Estimates, from a fitted model

# ML-estimated mean atomic volume [Å³]
CdBaAsH 23.2
Na5HS3ClO 20.0
Sr4WO4Br2 (space group P21/m) 20.9
Bi2GaKSe5 28.7
Li2O9P2Se 12.17
Rb2PtBr6 (rubidium hexabromoplatinate) 31.6
Cu(AsO3)2 (space group P-31m) 9.96
Ag5DySeS3 20.9
MnTbH3SO7 10.66
CsCl6C3BrGe2 27.4
VFe6S2 12.28
Pt3BaP 19.33
KZn2GaSe4 25.8
Ba3P2.92S0.08BrO10 16.59
PbTiRu2 15.64
Ru2Cs3Cl10O 29.0
BiSeBr7 33.7
Sr3K2Si6O16 14.50
In3KS5 24.5
Pt3In2V3S5 17.49
AlLiO3Sr 12.68
Pr2Ge2O7 13.55
monoclinic Mn3Nd2Sb4O12 (space group C2/m) 15.05
tetragonal Bi2SrO4 (space group I4_1/amd) 18.28